crystal & symmetry & system & method & remark & result \\
\hline
Bi1 C1 Ga1 O5 & P2$_{1}$2$_{1}$2$_{1}$ & - & ML-HSE06 & - & estimated band gap 5.17 eV \\
B4 C5 K4 N6 & Pbcn & - & ML-r2SCAN & - & hole effective mass 1.81 m₀ \\
C$_{10}$H$_{13}$NOSe & P$\bar{1}$ & - & ML-r2SCAN+rVV10 & - & electron effective mass m* 4.3 m₀ \\
Al1 Li2 O12 P3 Sr2 & P2$_{1}$/c & - & ML-r2SCAN & - & ε$_{s}$ 7.6 \\
Cs1 O8 S2 V1 & P$\bar{3}$ & (10$\bar{1}$0) slab, from the bulk band edges & ML-HSE06 & - & ionization energy 7.78 eV \\
a-Zr$_{0.49}$Nb$_{0.22}$La$_{0.2}$Y$_{0.09}$O$_{1.965}$ & - & - & ML-r2SCAN+rVV10 & a learned potential made the glass & energy of formation from the elements -3.54 eV per atom \\
In2 Sc4 Se3 Te6 & P3$_{2}$21 & - & ML-r2SCAN & - & hole effective mass 0.58 m₀ \\
yttrium vanadium oxide YVO$_{4}$ & Cmcm & Hf$_\text{Y}$, growth conditions giving the lowest defect formation energy & ML-r2SCAN with HSE06 band edges & further charges may be stable & formation energy for E$_{F}$ in the middle of the band gap -0.40 eV \\